Machine-learning estimates, not calculations

## NiSb<sub>2</sub>(010) on SrTiO<sub>3</sub>(100)
ML-r²SCAN+rVV10 results
remark: this method failed a lab check: work of separation
work of separation: 0.7 J/m²

## LaRh(010) on Er(0001)
ML-r²SCAN+rVV10 results
work of separation: 1.97 J/m²

## tetragonal MoO<sub>2</sub>(100) on SrIn<sub>2</sub>P<sub>2</sub>(0001)
ML-r²SCAN+rVV10 results
remark: this method failed a lab check: work of separation
work of separation: 1.42 J/m²

## Fm-3m Au(100) on Im-3 IrP3(100)
ML-r²SCAN+rVV10 results
remark: this method failed a lab check: work of separation
work of separation: 1.84 J/m²

## Pt(111) on top of TaN(001) (rock salt type)
ML-r²SCAN+rVV10 results
remark: this method has passed no lab check, and failed one on pairs that react
work of separation: 4.34 J/m²

## Pt3Sn(111) on Zr-ended Zr2SnC(0001) (211 MAX structure)
ML-r²SCAN+rVV10 results
remark: this method has passed no lab check, and failed one on pairs that react
work of separation: 4.61 J/m²

## Na(100) on ZnSe(110)
ML-r²SCAN+rVV10 results
remark: this method failed a lab check: work of separation
work of separation: 0.55 J/m²

## CoSi(111) on hexagonal Co(0001)
ML-r²SCAN+rVV10 results
work of separation: 3.74 J/m²

## ZrRu(100) on TaRu(110)
ML-r²SCAN+rVV10 results
work of separation: 5.27 J/m²

## Cu(001) on top of rock salt-type BaO(110)
ML-r²SCAN+rVV10 results
remark: this method failed a lab check: a work of adhesion's change between two substrates
work of separation: 1.1 J/m²

## Ni<sub>3</sub>Se<sub>2</sub>(10-11) on MoSi<sub>2</sub>(001)
ML-r²SCAN+rVV10 results
work of separation: 1.86 J/m²

## AuZn(110) on Cu<sub>2</sub>SiSe<sub>3</sub>(010)
ML-r²SCAN+rVV10 results
remark: this method failed a lab check: work of separation
work of separation: 1.06 J/m²

## Cmmm Ta5B6(010) on P63mc CdS(11-20)
ML-r²SCAN+rVV10 results
remark: this method failed a lab check: work of separation
work of separation: 1.28 J/m²

## TiRe(100) on monoclinic BiVO<sub>4</sub>(010)
ML-r²SCAN+rVV10 results
remark: this method failed a lab check: work of separation
work of separation: 2.46 J/m²

## ErMg(111) on AlGaN<sub>2</sub>(010) [wurtzite (10-10)]
ML-r²SCAN+rVV10 results
remark: this method failed a lab check: work of separation
work of separation: 2.82 J/m²

## Ni<sub>3</sub>N(10-11) on YZn(111)
ML-r²SCAN+rVV10 results
work of separation: 4.17 J/m²

## TiRe(110) on NbP(101)
ML-r²SCAN+rVV10 results
work of separation: 4.88 J/m²

## TaN(10-11) (P-62m) on Nb(110)
ML-r²SCAN+rVV10 results
work of separation: 4.15 J/m²

## RbTmO<sub>2</sub>(0001) on Th<sub>3</sub>N<sub>4</sub>(0001)
ML-r²SCAN+rVV10 results
work of separation: 0.32 J/m²

## Nb<sub>5</sub>Si<sub>3</sub>(110) on W<sub>2</sub>C(010)
ML-r²SCAN+rVV10 results
work of separation: 5.84 J/m²

## YPt<sub>2</sub>(110) on LaGa<sub>2</sub>(0001)
ML-r²SCAN+rVV10 results
work of separation: 3.05 J/m²

## YF<sub>3</sub>(010) on BaCeO<sub>3</sub>(001)
ML-r²SCAN+rVV10 results
work of separation: 1.25 J/m²

## TaO<sub>2</sub>(110) on monoclinic MoO<sub>2</sub>(010)
ML-r²SCAN+rVV10 results
work of separation: 1.5 J/m²

## P-3m1 SiTe2(0001) on R-3c NaNO3(0001)
ML-r²SCAN+rVV10 results
remark: this method failed a lab check: work of separation
work of separation: 0.14 J/m²

## RuO<sub>2</sub>(110) on ZnAl<sub>2</sub>S<sub>4</sub>(100)
ML-r²SCAN+rVV10 results
remark: this method failed a lab check: work of separation
work of separation: 1.56 J/m²

## SrRuO<sub>3</sub>(100) on Ir<sub>2</sub>P(110)
ML-r²SCAN+rVV10 results
work of separation: 2.12 J/m²

## HfC(100) on MgSiAs<sub>2</sub>(110)
ML-r²SCAN+rVV10 results
remark: this method failed a lab check: work of separation
work of separation: 1.4 J/m²

## Sr<sub>2</sub>In<sub>2</sub>O<sub>5</sub>(100) on Ba<sub>3</sub>In<sub>2</sub>O<sub>6</sub>(001)
ML-r²SCAN+rVV10 results
work of separation: 1.29 J/m²

## Im-3m Li(100) on P42/n Zr3Si(100)
ML-r²SCAN+rVV10 results
work of separation: 1.81 J/m²

## Nb<sub>3</sub>Au(110) on Ag(100)
ML-r²SCAN+rVV10 results
work of separation: 2.95 J/m²

## Cu<sub>2</sub>ZnSnS<sub>4</sub>(100) on SrMoO<sub>4</sub>(001)
ML-r²SCAN+rVV10 results
work of separation: 0.45 J/m²

## ScSe(100) on SrPd<sub>2</sub>(110)
ML-r²SCAN+rVV10 results
work of separation: 1.76 J/m²